crystal; space group; case; method; remark; result
film of Na(110) on NaYS2(0001); -; -; ML-r2SCAN+rVV10; -; minimum distance across the interface d_min 2.81 Å
TaRuSb; F-43m; interstitial H, in the growth that favours it most; ML-r2SCAN with HSE06 band edges; further charges may be stable; formation energy in the +1 charge state with the Fermi level at the valence band maximum 0.74 eV
TiK4Te4; I-42m; calculated at 300 K; ML-r2SCAN+rVV10; -; 100 × τ_4ph⁻¹/τ_total⁻¹ for heat-carrying modes 17.3
Gd4MgZr3Si2; Fmm2; -; ML-DFT-r2SCAN; -; CIELAB lightness 76.7